These calculated values have been blurred a little, so none is exact

A tin-for-hafnium substitution adjacent to a strontium-for-hafnium substitution in monoclinic HfO$_{2}$ in P2$_{1}$/c was studied in approximate HSE06 (remark: some electrons of Sn_Hf–Sr_Hf(-4) may be the host's own), where its (2−/4−) defect level below the bottom of the conduction band equals 0.35 eV.
Within approximate HSE06, Mg on Al's site next to N on O's site in rhombohedral LaAlO3 in R-3c (remark: Mg_Al–N_O(+1) has rearranged away from the named sites; the host may rearrange around Mg_Al–N_O(+1)) is found to have a (2+/1+) defect level below the bottom of the conduction band of 4.06 eV.
Within approximate HSE06, O on C's site next to a vacancy of C in 3C-SiC in F-43m is found to have a (4+/3+) defect level below the bottom of the conduction band of 1.83 eV.
A boron-for-silicon substitution adjacent to the sodium interstitial in quartz (SiO$_{2}$) in P3$_{2}$21 was studied in approximate HSE06, where its donor ionization energy (1+/0) equals 6.46 eV.